Compound, Space group, System, Functional, Remark, Result
Rh15Hg2Pb4Bi8Te2, R-3m, (10-110) surface, ML-RPBE, -, RPBE Ead(HCOO) -0.80 eV
AgAlTeS, Cc, -, ML-r²SCAN, -, effective mass (holes) 0.86 m_e
monoclinic Ti2In15Ge5, Cc, "neutral vacancy on the Ge sublattice (V_{Ge}), Ge-rich growth conditions", ML-r²SCAN, -, E_f 0.54 eV
Ga2Si2O7, Fd-3m, "Ga on Si's site, in the growth that favours it most", ML-r2SCAN with HSE06 band edges, further charges may be stable, formation energy ΔEf with the Fermi level at the center of the bandgap 0.80 eV
"HgCdTe (Hg fraction 0.625)/CdMgTe (Cd fraction 0.6875) heterostructure, strained to InSb (110)", -, -, ML-HSE06 with spin–orbit coupling, this method failed a lab check, barrier height for electrons going from Hg0.625Cd0.375Te to Cd0.6875Mg0.3125Te 1.03 eV
rhombohedral Gd18O21N4, R32, -, "ML-r2SCAN, quasi-harmonic to first order", -, r2SCAN-calculated average linear thermal expansivity at room temperature 7.0 ×10⁻⁶ K⁻¹
orthorhombic LiNbGeO4, Cmcm, "neutral vacancy on the O sublattice (V_{O}), O-rich growth conditions", ML-r2SCAN+U, -, E_f 4.94 eV
tantalum disilicide (10-10) (P6422)/MnIr (112) (P4/mmm), -, -, ML-r2SCAN+rVV10, this method failed a lab check, ideal work of separation 4.76 J/m²
tetragonal Mg3ZnS4, I-42m, -, ML-r²SCAN, -, optical dielectric constant calculated with r2SCAN 4.14
FeCo (110) (Pm-3m)/Ba2NF (10-14) (R-3m), -, -, ML-r2SCAN+rVV10, this method failed a lab check, ideal work of separation 1.45 J/m²
triclinic K2NaLiIn2O6, P1, -, ML-PBEsol, -, G-modulus 29.8 GPa
a-TiSe1.45N0.36/gallium arsenide heterojunction, -, -, ML-r2SCAN with hybrid band edges, a learned potential made the glass; this method failed a lab check, conduction band offset (Ti1Se1.45N0.36 relative to GaAs) 0.69 eV
monolayer α-In2Se3 (tetrahedral In down) on Ta2Se, -, -, ML-r2SCAN+rVV10 with HSE06 band edges, this method failed a lab check, electron injection barrier 0.13 eV
Hg0.125Zn0.875S0.375Te0.625/Al0.3125Ga0.6875As on GaAs(001), -, -, ML-HSE06 with spin–orbit coupling, this method failed a lab check, barrier height for holes going from Hg0.125Zn0.875S0.375Te0.625 to Al0.3125Ga0.6875As 0.15 eV
a-Ga2Mg2O5/InGaAs2 heterojunction, -, -, ML-r2SCAN with hybrid band edges, a learned potential made the glass; this method failed a lab check, conduction band offset (Ga2Mg2O5 relative to InGaAs2) 1.43 eV
Pu4As5, I4/m, (310) surface, ML-r²SCAN, -, vacuum work function 3.99 eV
(101) orthorhombic BaNb2O4 surface, Pmmn, -, ML-r²SCAN, -, E_vac − E_VBM 2.66 eV
a-Al2O3–W3Tc interface, -, -, ML-r²SCAN, a learned potential made the glass; this method failed a lab check, effective work function 4.10 eV
TiPt3/silicon (110) Schottky junction, -, -, ML-r2SCAN with HSE06 band edges, this method failed a lab check, electron injection barrier 0.64 eV
zirconium silicon sulfide/single-layer molybdenum disulfide contact, -, -, ML-r2SCAN+rVV10 with HSE06 band edges, this method failed a lab check, electron injection barrier 0.74 eV
rhombohedral Ta3GaB, R3, -, "ML-r2SCAN, quasi-harmonic to first order", -, r2SCAN-calculated average linear thermal expansivity at room temperature 5.9 ×10⁻⁶ K⁻¹
monoclinic Sr2MnSi3Ni4, P21, -, ML-r²SCAN, -, room-temperature resistivity 58 μΩ cm
orthorhombic BaSiSeS2, Fmm2, -, ML-HSE06, -, estimated Eg 3.50 eV
monoclinic C12H20Pd2O2, P21/c, -, ML-r2SCAN+rVV10, -, effective mass (holes) 6.1 m_e
Zr2MnZn3, R-3m, -, ML-r²SCAN, -, unscreened plasma frequency 2.87 eV
orthorhombic Cu2CdSiSe4, Pmn21, Zn interstitial (Zn_{i}), "an ML model of the study of a defect (r2SCAN, against HSE06's band edges)", further charges may be stable, ΔHf of the defect at EF = E_VBM + Eg/2 in its most favorable growth limit 2.70 eV
AgHg2InS4, I-42m, La on Hg's site, ML-r2SCAN with HSE06 band edges, further charges may be stable, donor level (+1/0) above Ev 0.88 eV
rhombohedral Ta2InFeSiGeO12, R3, -, ML-r²SCAN, -, CBM effective mass 17.9 m_e
a-MgO/Ga2AsSb heterojunction, -, -, ML-r2SCAN with hybrid band edges, a learned potential made the glass; this method failed a lab check, conduction band offset (MgO relative to Ga2AsSb) 2.01 eV
amorphous Hf56Y39Si5 oxynitride with 8% N, -, -, ML-r²SCAN, a learned potential made the glass, static k value 19.1
tetragonal YZrNiSn2, I-4m2, -, ML-r²SCAN, -, B0 95 GPa
Mn2PtO4, I-42d, -, ML-r²SCAN, -, estimated Eg 0.82 eV